# Estimates from a network trained on simulations (not simulated directly)

Q: What does ML-DFT-r2SCAN give for the (121) facet of Al₂Pt₃Si₃Sn (Pcca, No. 54)?
A: The work function is 4.65 eV.